Machine-learning estimates, not calculations

Compound; Space group; Case; Functional; Migration barrier [eV]
AlN; -; Bi interstitial migration, q = +1; ML-HSE06; 1.42
Al2O3; R-3c; As migration by the interstitial mechanism, corundum, charge +1; ML-r2SCAN; 2.15
HfO2; Pca21; N migration by the vacancy mechanism, polar orthorhombic, on O's site, paired with a vacancy of O, charge -1; ML-estimated HSE06; 2.9
rutile TiO2; -; Ag interstitial migration, q = +3; surrogate r2SCAN; 0.82
3C-SiC; -; C-vacancy-assisted migration of C-site Sr, q = +2; ML-r2SCAN; 5.22
garnet Y3Al5O12; -; O-vacancy-assisted migration of O-site Cl, q = +1; ML-r2SCAN; 3.59
GaN; -; O interstitial migration, q = -2; ML-estimated r2SCAN; 1.74
ZnO; -; In interstitial migration, q = +1; ML-estimated r2SCAN; 0.87